Ba5As3F [I4/mcm] | ML-r²SCAN | electron Fröhlich coupling constant 1.93
BaZnPF [P4/nmm] | ML-r²SCAN | band-gap shift per unit pressure -7 meV/GPa
4H SiC(10-10) on Pnma GeSe(001), fit 2 | ML-r2SCAN+rVV10 with HSE06 band edges | conduction band discontinuity ΔEc (positive if higher in the film) 0.80 eV
KNaSe₃ [#36] | ML-r2SCAN+rVV10 | effective hole mass for density of states calculations 4.2 m₀